Estimates, from a fitted model

# ML-estimated optical dielectric constant; ML-estimated volume per atom [Å³]; ML-estimated thermal conductivity [W m⁻¹ K⁻¹]; ML-estimated band gap [electron volts]; ML-estimated highest phonon frequency [THz]
Rb2Cd2SiCl10: 2.71 28.6 0.54 5.10 14
Ba3V6ZnFe3O22: 4.31 14.01 2.07 1.73 28
MoS3: 9.0 19.76 7.9 1.55 17